Rough figures, taken from calculations and perturbed at random.

If approximate hybrid DFT (HSE06) is used for the Ga_{Si}–H_{i} pair in c-elemental silicon, the resulting binding energy (positive if they attract) (between neutral defects) is 2.2 eV.
System: Ga on Zr's site next to N on O's site in monoclinic ZrO2 (P21/c); functional: approximate hybrid DFT (HSE06); binding energy (positive if they attract) (between neutral defects): 1.6 eV.
Our approximate hybrid DFT (HSE06) estimate of the transition level above valence band (+1/0) for the F_{O}–Y_{Zr} pair in zircon (ZrSiO4) is -0.32 eV.
Approximate DFT (r2SCAN) puts the free energy of segregation to grain boundaries for Co in the W matrix (T = 900 K) at -1.29 eV.
In the case of Rh(111) on Y2O3(110), the electron barrier from approximate r²SCAN+rVV10 with HSE06 band edges is 2.35 eV.
Estimated electron barrier for HfRu on InGaAs2(001) (remark: this method failed its lab check) (approximate r²SCAN with HSE06 band edges): about -0.04 eV.
Estimated lowest energy found relative to the nearest pair (charge -1, 3.61 Å apart) for the Ga_{Si}–V_{C} pair in 4H-carborundum (P6_3mc, No. 186) (approximate DFT (r2SCAN)): about 0.78 eV.
Q: What is the approximate hybrid DFT (HSE06) top of the highest hop in which the guest moves for Al migration by the vacancy mechanism in BAs (F-43m, zinc-blende, on B's site, paired with a vacancy of B, charge -3) (remark: The r2SCAN search in 216 sites also met a path whose top is at only about 3.4 eV)? A: 1.78 eV.
For In for Si in plane 1 (site 1, with 2 Ge and 2 Si as neighbours) at a contact of amorphous Ti0.50(Si,Ge)0.50 on Si0.5Ge0.5, sample 7, approximate r²SCAN (VASP, relaxed, spin orbit: False) gives the segregation energy from the bulk as about -0.26 eV.
